ML-DFT-r2SCAN gives LaO2 (C2/m, No. 12) a cohesion energy of 6.37 eV atom⁻¹.
ML-DFT-r2SCAN predicts that Ba3Ti3Al2Si6Ir2 (F-43m, No. 216) has a cohesion energy of 4.90 eV atom⁻¹.
ML-DFT-r2SCAN predicts that TiTaVRh (P4mm, No. 99) has a cohesion energy of 6.13 eV atom⁻¹.
ML-DFT-r2SCAN gives Rb4CrO5 (I4, No. 79) a cohesion energy of 3.84 eV atom⁻¹.
ML-DFT-r2SCAN predicts that CsTlCuF6 (Imma) has a cohesion energy of 3.51 eV atom⁻¹.
ML-r2SCAN+rVV10 predicts that AlSi16Te16Pd7Ru8 (P21/c, No. 14) has a cohesion energy of 4.66 eV atom⁻¹.
ML-DFT-r2SCAN predicts that Hf2AuB (Cmcm, No. 63) has a cohesion energy of 6.31 eV atom⁻¹.
ML-DFT-r2SCAN predicts that Zr5Sc9CoRh6Au (P21/m) has a cohesion energy of 5.53 eV atom⁻¹.
ML-DFT-r2SCAN predicts that Ti4IrPt (P4/mmm, No. 123) has a cohesion energy of 6.02 eV atom⁻¹.
ML-DFT-r2SCAN gives Mo2O (R-3m, No. 166) a cohesion energy of 5.49 eV atom⁻¹.
ML-r2SCAN+rVV10 gives Be3Zn8Cd5S16 (P-1, No. 2) a cohesion energy of 3.43 eV atom⁻¹.
ML-DFT-r2SCAN predicts that MnSe4Ni (P21/m, No. 11) has a cohesion energy of 3.40 eV atom⁻¹.
ML-DFT-r2SCAN predicts that Cu2NiSn (P4/mmm, No. 123) has a cohesion energy of 3.92 eV atom⁻¹.
ML-DFT-r2SCAN predicts that Fe6La16Pd7 (Fm-3m, No. 225) has a cohesion energy of 4.41 eV atom⁻¹.
ML-DFT-r2SCAN predicts that Ni5Rh6Au (Immm) has a cohesion energy of 4.85 eV atom⁻¹.
ML-DFT-r2SCAN gives Re8Rh (I4/mmm, No. 139) a cohesion energy of 7.38 eV atom⁻¹.